Predictions of a model fitted to DFT for known or invented materials.

ML-r2SCAN+rVV10 run on Tl (0001)/zircon-structured ZrSiO4 (101) interface (remark: this method failed a lab check) finished: ideal work of separation (W_sep) = 0.70 J/m²
ML-r2SCAN+rVV10 run on Re(0001) on VN(110) (rock salt structure) (remark: this method failed a lab check) finished: ideal work of separation (W_sep) = 4.35 J/m²
ML-r2SCAN+rVV10 run on Cu (001)/CrB-structured VB (101) interface (remark: this method failed a lab check) finished: ideal work of separation (W_sep) = 3.66 J/m²
ML-r2SCAN+rVV10 run on Nb (110)/TaN-terminated ε-Fe2N-structured Ta2N (−12−11) interface (remark: this method failed a lab check) finished: ideal work of separation (W_sep) = 4.29 J/m²
ML-r2SCAN+rVV10 run on Zn (0001)/valentinite-structured Sb2O3 (100) interface (remark: this method failed a lab check) finished: ideal work of separation (W_sep) = 0.30 J/m²
ML-r2SCAN+rVV10 run on Ir (001)/TaN-terminated ε-Fe2N-structured Ta2N (11−21) interface (remark: this method failed a lab check) finished: ideal work of separation (W_sep) = 5.65 J/m²
ML-r2SCAN+rVV10 run on Bi (0001)/rock salt-structured ZrN (110) interface (remark: this method failed a lab check) finished: ideal work of separation (W_sep) = 1.35 J/m²
ML-r2SCAN+rVV10 run on Ir(001) on O-ended PtCoO2(01−11) (delafossite structure) (remark: this method failed a lab check) finished: ideal work of separation (W_sep) = 2.95 J/m²
ML-r2SCAN+rVV10 run on Tl (0001)/rhombohedral oxyfluoride-structured YOF (0001) interface (remark: this method failed a lab check) finished: ideal work of separation (W_sep) = 0.32 J/m²
ML-r2SCAN+rVV10 run on CuPd (110)/rock salt-structured LiF (001) interface (remark: this method failed a lab check) finished: ideal work of separation (W_sep) = 0.46 J/m²
ML-r2SCAN+rVV10 run on TiAl(101) on Nb2C(01−12) (anti-CdI2 structure) (remark: this method failed a lab check) finished: ideal work of separation (W_sep) = 3.51 J/m²
ML-r2SCAN+rVV10 run on Mg (0001)/β-NaFeO2-structured LiGaO2 (100) interface (remark: this method failed a lab check) finished: ideal work of separation (W_sep) = 1.84 J/m²
ML-r2SCAN+rVV10 run on CoAl (110)/Sr-terminated orthorhombic perovskite-structured SrSnO3 (010) interface (remark: this method failed a lab check) finished: ideal work of separation (W_sep) = 0.95 J/m²
ML-r2SCAN+rVV10 run on Cr (110)/ruthenium diboride-structured OsB2 (110) interface (remark: this method failed a lab check) finished: ideal work of separation (W_sep) = 4.68 J/m²
ML-r2SCAN+rVV10 run on Ir (111)/MoN-terminated δ-MoN-structured MoN (11−20) interface (remark: this method failed a lab check) finished: ideal work of separation (W_sep) = 4.17 J/m²
ML-r2SCAN+rVV10 run on V(110) on Ta-ended TaB2(0001) (aluminium diboride structure) (remark: this method failed a lab check) finished: ideal work of separation (W_sep) = 5.53 J/m²